{"formula": "Na3Cd2OsO6", "sg": "C2/m", "xc": "ML-DFT-r2SCAN", "shear modulus [GPa]": 50}
{"formula": "barium tellurate", "sg": "P21/c", "xc": "ML-r2SCAN+U and HSE06", "electronic permittivity": 3.19}
{"formula": "CaLa21Ni5As37Rh7", "sg": "P4mm", "xc": "ML-DFT-r2SCAN", "bulk modulus [GPa]": 86}
{"formula": "Fe3OsSc2", "sg": "R-3m", "xc": "ML-DFT-r2SCAN", "energy of formation [eV/atom]": -0.25}
{"formula": "a-Si0.71Sc0.29O1.855", "xc": "ML-DFT-r2SCAN", "remark": "a learned potential made the glass", "static dielectric constant": 6.55}
{"formula": "NbRuSb(110) (F-43m) with a Si2CN4(100) (Aea2) overlayer", "xc": "ML-r2SCAN+rVV10", "remark": "this method failed a lab check", "work of separation [J/m²]": 1.68}
{"formula": "Au2LaO4", "sg": "C2/c", "xc": "ML-DFT-r2SCAN", "energy of formation [eV/atom]": -1.47}
{"formula": "Sr2VBr6", "sg": "C2/m", "xc": "ML-r2SCAN+U+rVV10", "mean electron mass [m_e]": 3.0}
{"formula": "Ba3LiRbO4", "sg": "Pccn", "xc": "ML-DFT-HSE06", "predicted band gap [eV]": 3.76}
{"formula": "(10-11) iridium(III) fluoride surface", "sg": "R-3c", "case": "from the bulk band edges", "xc": "ML-DFT-HSE06", "ionization energy [eV]": 7.73}
{"formula": "AlLa3O6", "sg": "Cmc21", "case": "Pr_La, in the growth limit that most favours this defect", "xc": "ML-r2SCAN with HSE06 band edges", "remark": "further charges may be stable", "formation energy with Fermi level in mid gap [eV]": 0.06}
{"formula": "amorphous In67Si27Zn6 oxide", "xc": "ML-DFT-r2SCAN", "remark": "a learned potential made the glass", "static dielectric constant": 12.4}
{"formula": "1L-WSSe (Se side down) on an Y(10-10) electrode", "xc": "ML-r2SCAN+rVV10", "unrelaxed work of separation [J/m²]": 1.39}
{"formula": "In0.25Al0.0625Ga0.6875N/GaN heterojunction, (0001) orientation, at the in-plane lattice constant of AlN", "xc": "ML-HSE06 + spin-orbit coupling", "remark": "this method failed a lab check", "hole barrier from the first layer into the second [eV]": 0.30}
{"formula": "GaZnCu2", "sg": "P-3m1", "xc": "ML-DFT-r2SCAN", "phonon-limited resistivity at 300 K [μΩ cm]": 6.4}
{"formula": "Re2Rb4O9", "sg": "C2", "xc": "ML-DFT-r2SCAN", "energy of formation [eV/atom]": -1.95}
{"formula": "Si(110) (Fd-3m) with a ZrCoBi(110) (F-43m) overlayer", "xc": "ML-r2SCAN+rVV10", "remark": "this method failed a lab check", "work of separation [J/m²]": 2.62}
{"formula": "a-Zr0.78Na0.22O1.67", "xc": "ML-r2SCAN+rVV10", "remark": "a learned potential made the glass", "density [g/cm³]": 5.01}
{"formula": "(10-14) ZnCdC2O6 surface", "sg": "R-3", "xc": "ML-DFT-r2SCAN", "ionization energy [eV]": 6.79}
{"formula": "Sr6Pt", "sg": "Pnma", "case": "(101) surface", "xc": "ML-DFT-r2SCAN", "work function [eV]": 2.58}
{"formula": "amorphous Al11Cu40Ta49 alloy", "xc": "ML-DFT-r2SCAN", "remark": "a learned potential made the glass; the modulus is about 15% above a fully relaxed glass's", "Young's modulus [GPa]": 131}
{"formula": "copper containing dissolved sulfur at 750 kelvin", "xc": "ML-DFT-r2SCAN", "free energy of segregation to grain boundaries [eV]": -0.95}
{"formula": "Bi2SrRa3Ba6O24", "sg": "P-1", "xc": "ML-r2SCAN+rVV10", "shear modulus [GPa]": 33.5}
{"formula": "(-241) Zn6Tl3Y3Te8Se4 surface", "sg": "P-1", "case": "from the bulk band edges", "xc": "ML-r2SCAN+rVV10", "ionization energy [eV]": 5.10}